Output of a DFT surrogate (not first-principles results):

With ML-r2SCAN meta-GGA, we obtain for tetragonal Y2Zn3GaAl4 (P-4m2, no. 115) a stiffness coefficient c11 of 137 GPa.
Calculations on orthorhombic K2AgSb (Cmcm, no. 63) with ML-r2SCAN+rVV10 yield a stiffness coefficient c11 of 38 GPa.
Calculations on orthorhombic Hf2Zr7Nb4Si4 (Cmme, no. 67) with ML-r2SCAN meta-GGA yield a stiffness coefficient c11 of 214 GPa.
With ML-r2SCAN meta-GGA, we obtain for SmRh3C (Pm-3m) a stiffness coefficient c11 of 311 GPa.
With ML-r2SCAN meta-GGA, we obtain for orthorhombic ScTaMnZnCo2 (Cmme, no. 67) a stiffness coefficient c11 of 222 GPa.
Calculations on tetragonal DyAuTl2 (I4/mmm, no. 139) with ML-r2SCAN meta-GGA yield a stiffness coefficient c11 of 92 GPa.
Calculations on K3Cu2MgF9 (C2/c) with ML-r2SCAN meta-GGA yield a stiffness coefficient c11 of 104 GPa.
With ML-r2SCAN+U, we obtain for trigonal VCrFeNiO6 (P3m1, no. 156) a stiffness coefficient c11 of 336 GPa.
With ML-r2SCAN+U, we obtain for ZnCu2Bi2B2O10 (Aem2) a stiffness coefficient c11 of 223 GPa.
With ML-r2SCAN+U, we obtain for monoclinic CaInGaF6 (C2, no. 5) a stiffness coefficient c11 of 53 GPa.
Calculations on orthorhombic BaSc2FeC4 (Cmcm, no. 63) with ML-r2SCAN meta-GGA yield a stiffness coefficient c11 of 229 GPa.
With ML-r2SCAN+rVV10, we obtain for Ti8Mn3Te4Pt2Au (P2/m) a stiffness coefficient c11 of 144 GPa.